Calculated results with some random noise added

We ran approximate HSE06 on a defect pair of the antimony vacancy and the gallium vacancy in zinc blende gallium antimonide and found that its (0/−2) charge transition level above the VBM is 0.31 eV.
When a defect pair of a magnesium dopant on a scandium site and a magnesium dopant on a scandium site in C-type scandium oxide is calculated with approximate HSE06, the (0/−2) charge transition level above the VBM is 1.05 eV.
We ran approximate HSE06 on C on O's site in HfZrO4 (Pc) (an ordered alloy) and found that its (+2/−2) charge transition level above the VBM is 3.39 eV.
When a defect pair of a silicon dopant on a lanthanum site and a fluorine dopant on an oxygen site in A-lanthanum oxide is calculated with approximate HSE06 (remark: some electrons of F_O–Si_La(-5) may be the host's own; F_O–Si_La(-5) may not be converged; the host may rearrange around F_O–Si_La(-5)), the (0/−5) charge transition level above the VBM is 4.75 eV.
We ran approximate HSE06 on Mo on W's site next to interstitial H in 2H-WS2 (P63/mmc) and found that its (0/−1) charge transition level above the VBM is 1.15 eV.
We ran approximate HSE06 on a defect pair of a nitrogen dopant on an oxygen site and a nitrogen dopant on an oxygen site in monoclinic hafnium oxide (P21/c) and found that its (+3/+2) charge transition level above the VBM is 2.13 eV.
We ran approximate HSE06 on a defect pair of the aluminum vacancy and a silicon dopant on an aluminum site in alpha-alumina (R-3c) (remark: Si_Al–v_Al(+3) can rearrange into a lower defect; the host may rearrange around Si_Al–v_Al(+3); Si_Al–v_Al(+2) can rearrange into a lower defect; the host may rearrange around Si_Al–v_Al(+2); Si_Al–v_Al can rearrange into a lower defect) and found that its (+3/+2) charge transition level above the VBM is 0.23 eV.
When a defect pair of a nitrogen dopant on an oxygen site and a gallium dopant on a zirconium site in monoclinic zirconia (P21/c) is calculated with approximate HSE06, the (+4/+3) charge transition level above the VBM is 0.52 eV.